Values estimated by a neural network for possibly hypothetical materials (not calculations).

We ran ML-HSE06 on SMoO6 (Amm2, orthorhombic) and found that its high-frequency relative permittivity is 3.60. When Te3Se2O10 (P-4, tetragonal) is calculated with ML-r2SCAN, the r2SCAN high-frequency relative permittivity is 4.25. We ran ML-r2SCAN on LiInTe2 (Pmc2_1, orthorhombic) and found that its high-frequency relative permittivity is 6.38. When BaZrF6 (R-3m, rhombohedral) is calculated with ML-HSE06, the high-frequency relative permittivity is 2.33. When K2Eu(CO3)2 (R-3m, rhombohedral) is calculated with ML-HSE06, the high-frequency relative permittivity is 2.51. When NaTa3O8 (Ibam, orthorhombic) is calculated with ML-HSE06, the high-frequency relative permittivity is 4.77. We ran ML-HSEsol on Lu2GeK2Se5 (P3m1) and found that its high-frequency relative permittivity is 6.40. When Lu2TiNiO5 (P2/m, monoclinic) is calculated with ML-HSE06, on the structure from r2SCAN+U, the high-frequency relative permittivity is 5.65. When Rb3LiBr8Cl2 (P4/mbm) is calculated with ML-HSE06, the high-frequency relative permittivity is 3.83. We ran ML-HSE06 on AlYCu2O4 (P-1, triclinic) and found that its high-frequency relative permittivity is 4.24. When Sr2Mg(PO4)2 (C2/m, monoclinic) is calculated with ML-HSE06, the high-frequency relative permittivity is 2.59. We ran ML-r2SCAN and r2SCAN+rVV10 on KSnP (P63mc) and found that its high-frequency relative permittivity is 8.01. We ran ML-r2SCAN and r2SCAN+rVV10 on SrCaZnBi2 (Cmc2_1, orthorhombic) and found that its high-frequency relative permittivity is 13.9. When Ag2ZnSiSe3S (Cm) is calculated with ML-r2SCAN, the r2SCAN high-frequency relative permittivity is 6.81. We ran ML-r2SCAN on Mg2BN2Br (C2/c, monoclinic) and found that its high-frequency relative permittivity is 3.52. When Rb3Ba4Lu5Si3O22 (C2/m) is calculated with ML-HSE06, the high-frequency relative permittivity is 3.17. We ran ML-r2SCAN on CsKGa2TaO5(PO4) (Pm, monoclinic) and found that its r2SCAN high-frequency relative permittivity is 2.90. When CuCo3O4 (R-3m, rhombohedral) is calculated with ML-r2SCAN+U and HSE06, the high-frequency relative permittivity is 5.65. We ran ML-r2SCAN on Rb2NaYF6 (Fm-3m, cubic) and found that its high-frequency relative permittivity is 2.04. We ran ML-r2SCAN on Sr3Th2O7 (I4/mmm, tetragonal) and found that its high-frequency relative permittivity is 3.76. We ran ML-r2SCAN on Ra2Si3Sn2Te3O18 (P-1, triclinic) and found that its r2SCAN high-frequency relative permittivity is 3.52. We ran ML-HSE06 on Sc2WO6 (P4_2/mnm, tetragonal) and found that its high-frequency relative permittivity is 4.62. We ran ML-r2SCAN on GeSe (Pmn2_1, orthorhombic) and found that its r2SCAN high-frequency relative permittivity is 15.0. We ran ML-r2SCAN on Bi4P2O11 (Pm) and found that its high-frequency relative permittivity is 4.53.